Machine-learning estimates, not calculations

ML-predicted HSE06 run on InGaZnO4 (P2/m), Be_Ga-Be_Zn pair, an ordered alloy (remark: shallow levels aren't counted) finished: +2/+1 level relative to the VBM = 0 eV